These calculated values have been blurred a little, so none is exact

Within approximate HSE06, Al on the Zn site paired with a F atom at an interstitial site in InGaZnO4 (P2/m) (an ordered alloy) (remark: F_i can rearrange into a lower defect) is found to have a Fermi-level-dependent binding energy at mid-gap of 0.93 eV.